Surrogate-model predictions for real and hypothetical materials (not simulated directly)

ML-HSE06 predicts that amorphous Al47Si38Sr15 oxynitride with 27% N (remark: a learned potential made the glass) has a predicted E_gap (incl. tail states) of 4.26 eV.

ML-r2SCAN+rVV10 predicts that Bi12Se19 in P21/m has a predicted electronic band gap of 0.73 eV.

ML-HSE06 + spin-orbit coupling predicts that Si/Si0.75Ge0.25 on In0.25Al0.75As(001) (remark: this method failed a lab check) has a conduction band lineup (Si0.75Ge0.25 measured from Si) of 0.17 eV.

ML-r2SCAN predicts that the (110) face of GdNbSiN4 in Pna21 (from the bulk band edges) has an ionisation energy of 4.93 eV.

ML-r2SCAN+rVV10 gives 1L WSSe (Se side down) on an Au(111) electrode an unrelaxed work of separation W_sep of 0.60 J/m2.

ML-r2SCAN+rVV10 predicts that InZn2TaSe4 in P-42m has an average lattice thermal conductivity κL at room temperature without isotope scattering (Boltzmann transport equation, r2SCAN) of 2.31 W m-1 K-1.

ML-r2SCAN gives MoCrPd6 in P4/mmm a compression modulus of 189 GPa.

ML-r2SCAN predicts that CaPTe3 in R-3 has a high-frequency dielectric constant ε∞ of 7.53.